Ag₅S₂Se₂ (P1) by ML-r2SCAN+rVV10 → minimum plasma frequency 1.36 eV
Ni₃Ti₄RbF₁₁ (Pm) by ML-r2SCAN meta-GGA → minimum plasma frequency 0.04 eV
Ag₃SnCa (P2₁/m) by ML-r2SCAN meta-GGA → minimum plasma frequency 3.38 eV
LiCuScS3 (Cmcm) by ML-r2SCAN meta-GGA → minimum plasma frequency 1.63 eV